Machine-learning estimates, not calculations

F-43m BeS(111)B on P-3m1 CaZn2As2(0001)
functional: surrogate r2SCAN+rVV10
ideal work of separation (W_sep): 1.04 J/m^2

HfB₂(0001)/Be(0001)
functional: surrogate r2SCAN+rVV10
ideal work of separation (W_sep): 4.34 J/m^2

ZnGa₂O₄(100)/MgS(100)
functional: surrogate r2SCAN+rVV10
ideal work of separation (W_sep): 1.18 J/m^2

Fm-3m Yb(100) on Pnnm RuP2(101)
functional: surrogate r2SCAN+rVV10
remark: this method failed a lab check: work of separation
ideal work of separation (W_sep): 2.77 J/m^2